Rough figures, taken from calculations and perturbed at random

Crystal  Symmetry  Case  Method  Remark  Transition level above valence band (-1/-2) [eV]
HfO2  Pca21  N on the O site next to a Si atom occupying a Hf site  approximate HSE06  some electrons of N_O–Si_Hf(-2) may be the host's own  5.48